Calculated results with some random noise added

With approximate HSE06, we obtain for Y on the Al sublattice directly beside a single Ge atom replacing Al in 2H-AlN (remark: the host may rearrange around Ge_Al–Y_Al(-2); some electrons of Ge_Al–Y_Al(-2) may be the host's own; a lower state of Ge_Al–Y_Al(-2) may be missing) a binding energy (positive if they attract) (Ge_Al(-1) + Y_Al(0) + e⁻ → Ge_Al–Y_Al(-2)) of 0.35 eV.

Calculations on N in place of one O atom next to a Cu_i interstitial in alpha-quartz SiO2 with approximate HSE06 yield a complex binding energy for total charge +2 of 0.71 eV.